Estimates from a network trained on simulations for known or invented materials

Calculations on CaLa2Mg7Ir2 (space group Pmma) with ML-r²SCAN yield an elastic modulus (E) of 59 GPa. Calculations on Hf<sub>2</sub>TiGe<sub>3</sub>S<sub>12</sub> (space group No. 4) with ML-r²SCAN and r²SCAN+rVV10 yield a refractive index anisotropy (Δn) of 0.54.